We note that Fe$_5$Rh$_4$ has an ML-estimated melting temperature T_m of 1637 K.